Estimates, from a fitted model

# ML-estimated band-gap energy [electronvolts]; ML-estimated formation enthalpy [eV/atom]; ML-estimated indentation hardness [gigapascals]; ML-estimated atomic volume [Å³]
Bi$_{1.73}$Sb$_{0.27}$Se$_{3}$ = 0.58 -0.28 0.98 28.1
In$_{2}$S$_{0.06}$O$_{2.94}$ = 3.3 -1.90 8.2 12.95
Ge0.97Sn0.03Se2 = 2.3 -0.34 1.76 27.8
Cd$_{0.83}$Zn$_{0.17}$Te (F-43m, no. 216) = 1.6 -0.51 0.78 32.4
GaP0.77As0.23 = 2.1 -0.49 8.6 20.8
CuTmO$_{4}$ = 1.4 -1.86 6.9 11.55
Gd$_{2}$NF$_{3}$ = 4.0 -3.55 6.7 13.93
KTaSe$_{2}$O$_{7}$ = 4.5 -1.83 2.96 15.62